Calculated results with some random noise added

At the approximate HSE06 level, N on O's site next to Si on Y's site in cubic Y2O3 in Ia-3 shows a fixed-charge binding energy (q = +1) of 0.97 eV.

According to approximate HSE06, a vacant O site immediately neighbouring Al occupying one Ti site in rutile (TiO2) (remark: sensitive to the host's soft mode) has a charge-conserving binding energy for Al_Ti(0) + v_O(+2) → Al_Ti–v_O(+2) of -0.02 eV.